Mo3NiGe4 (space group #146); ML-r²SCAN; bulk modulus: 184 GPa
Sm2Ti2O5S2 (space group #139), Br at the O position; ML-HSE (remark: further charges may be stable; 4f levels left out); transition level above valence band (0/-1): 2.2 eV